Rough figures, taken from calculations and perturbed at random

{"formula": "theta-Al2O3", "sg": "C2/m", "case": "F on O's site next to N on O's site", "xc": "approximate HSE", "(+/0) defect level below the bottom of the conduction band [eV]": 4.55}